Machine-learning estimates, not calculations

Cmcm Nb2B3(010) on Pnma SrCaSi(100)
functional: surrogate r²SCAN+rVV10
remark: this method failed a lab check: work of separation
ideal work of separation: 1.46 J/m^2

cubic InSb(111)A on a rhombohedral RbLaSe2(0001) substrate
functional: surrogate r²SCAN+rVV10
ideal work of separation: 0.26 J/m^2

trigonal Ta2C(0001) on a cubic YMg(111) substrate
functional: surrogate r²SCAN+rVV10
ideal work of separation: 2.85 J/m^2

tetragonal CoPt(101) on a cubic ZnGa2O4(110) substrate
functional: surrogate r²SCAN+rVV10
remark: this method failed a lab check: work of separation
ideal work of separation: 1.18 J/m^2

rhombohedral Pt2Te3(0001) on a hexagonal Nb5N6(0001) substrate
functional: surrogate r²SCAN+rVV10
ideal work of separation: 1.45 J/m^2

I4/mmm In(101) on Pm-3m TbHg(111)
functional: surrogate r²SCAN+rVV10
ideal work of separation: 2.01 J/m^2

tetragonal Nb4N5(001) on a B1 LaBi(100) substrate
functional: surrogate r²SCAN+rVV10
ideal work of separation: 1.61 J/m^2

Im-3m Na(110) on R-3m B6P(10-11)
functional: surrogate r²SCAN+rVV10
remark: this method failed a lab check: work of separation
ideal work of separation: 1.76 J/m^2